Surrogate-model predictions

estimated HSE06 hybrid DFT gives Li on Hf's site next to interstitial Cu in monoclinic HfO2 (P21/c) an E_bind (Li_Hf⁻¹ + Cu_i⁺² ⇌ (Li_Hf-Cu_i)⁺¹, energy released on pairing) of 1.82 eV.
ML-estimated r2SCAN meta-GGA gives Te migration by the vacancy mechanism in TaN (P-6m2) (WC-type, on N's site, paired with a vacancy of N) a migration barrier of 4.78 eV.